Estimated by a model fitted to DFT

When the Zr_Al-Co_i pair in 2H-AlN is calculated with estimated HSE06, the stabilization energy of the pair in Zr_Al(+1) + Co_i(+1) → Zr_Al–Co_i(+2) is -0.36 eV.
When the nearest-neighbour configuration of Be at a site normally held by Hf and substitutional C on the O site in monoclinic HfO2 is calculated with ML-HSE06, the binding energy at E_F = the conduction band's bottom is -0.96 eV.
We ran ML-HSE06 on the Zn_Hf substitutional defect next to Si on the Zr sublattice in HfZrO4 (Pc) (an ordered alloy) and found that its stabilization energy of the pair in Si_Zr(+1) + Zn_Hf(0) → Si_Zr–Zn_Hf(+1) is 0.94 eV.
We ran surrogate HSE06 on the Ta_Ge-Te_O complex in quartz-type GeO2 and found that its binding energy (positive if they attract) (Ta_Ge(0) + Te_O(0) + e⁻ → Ta_Ge–Te_O(-1)) is 0.71 eV.
When the 1NN complex of a single C atom replacing O with Zr occupying one Y site in bixbyite Y2O3 is calculated with ML-estimated HSE06, the binding energy (positive if they attract) (between neutral defects) is 2.79 eV.
When a complex of Br substituting for Te and a Be atom at an interstitial site in zinc-blende CdTe is calculated with ML-predicted HSE06, the binding energy evaluated at the valence band's top is -0.57 eV.
We ran surrogate HSE06 on a complex of an extra, interstitial C atom and interstitial Co in zinc-blende GaAs and found that its complex binding energy, C_i(0) + Co_i(+1) → C_i–Co_i(+1) is 0.57 eV.
We ran ML-predicted HSE06 on the V_Al defect with the V_Al defect as its nearest neighbour in rhombohedral perovskite LaAlO3 and found that its binding energy at E_F = the valence band's top is -1.43 eV.
When In on Sr's site next to a vacancy of Ti in tetragonal SrTiO3 is calculated with estimated HSE06, the binding energy of the pair in charge state +1 is 0.16 eV.
We ran surrogate HSE06 on gallium substituting for tin beside copper in place of one tin atom in cassiterite (SnO2) and found that its binding energy (attraction positive) for Cu_Sn(-1) + Ga_Sn(-1) → Cu_Sn–Ga_Sn(-2) is 0.11 eV.
When Cd on Zr's site next to Sc on Zr's site in monoclinic ZrO2 (P21/c) is calculated with estimated HSE06, the charge-neutral pair binding energy is 0.78 eV.
When Cl on the S sublattice and Ti substituting for Zn side by side in cubic ZnS is calculated with ML-HSE06, the binding energy (positive if they attract) (between neutral defects) is 0.97 eV.
When the Sc-on-Al substitution with one K atom in place of a host Al atom as its nearest neighbour in α-Al2O3 (R-3c) is calculated with ML-HSE06, the binding energy for K_Al(+2) + Sc_Al(+1) → K_Al–Sc_Al(+3) is 0.17 eV.
We ran ML-predicted HSE on an antimony-on-silicon substitution neighboring a vanadium-on-silicon substitution in zinc-blende Si0.5Ge0.5 (F-43m) (chemically ordered alloy) and found that its pairing energy (> 0 is attractive) for (Sb_Si-vanadium_Si)⁺ formed from Sb_Si⁺ + vanadium_Si⁰ is 0.08 eV.
When Ca substituting for B and Se occupying one N site side by side in cubic BN is calculated with ML-estimated HSE06, the binding energy (positive if they attract) (Fermi level at the valence band's top) is 0.69 eV.
When the As_Si-Sn_Si pair in 4H-SiC is calculated with ML-predicted HSE06, the binding energy for As_Si(+1) + Sn_Si(0) → As_Si–Sn_Si(+1) is -0.03 eV.
We ran ML-estimated HSE06 on one C atom in an interstitial position with As on the O sublattice as its nearest neighbour in alpha-quartz SiO2 (P3221) and found that its association energy for As_O(0) + C_i(0) → As_O–C_i(0) is 3.04 eV.
When substitutional Re on the Zn sublattice paired with a vacancy on the Ga site in InGaZnO4 (P2/m) (an ordered alloy) is calculated with ML-estimated HSE06, the binding energy when E_F lies at the valence band's top is 0.21 eV.
We ran surrogate HSE06 on Al on Si's site next to interstitial Cl in diamond cubic Si (Fd-3m) and found that its binding energy (Fermi level at mid-gap) is 1 eV.
We ran estimated HSE06 on the Ga_Zn substitutional defect as a nearest neighbour of interstitial C in zinc-blende ZnSe (F-43m) and found that its binding energy (positive if they attract) (Fermi level at the valence band's top) is -0.67 eV.
We ran ML-estimated HSE06 on a vacancy of Al next to a vacancy of Al in zinc-blende AlAs (F-43m) and found that its binding energy for v_Al(-1) + v_Al(-1) → v_Al–v_Al(-2) is 0.65 eV.
We ran ML-HSE06 on a nearest-neighbor pair of a Sb_Ga substitution and Mn in place of one Ga atom in beta-Ga2O3 (C2/m) and found that its binding energy, neutral complex from neutral partners is 1.12 eV.
When the V_Ga defect directly beside In on the Ga sublattice in wurtzite GaN is calculated with ML-predicted HSE06, the binding energy (positive if they attract) (In_Ga(0) + v_Ga(0) → In_Ga–v_Ga(0)) is 0.11 eV.
When a Si atom occupying a Be site beside a Hf_Be substitution in wurtzite BeO is calculated with surrogate HSE06, the neutral complex dissociation energy is 1.62 eV.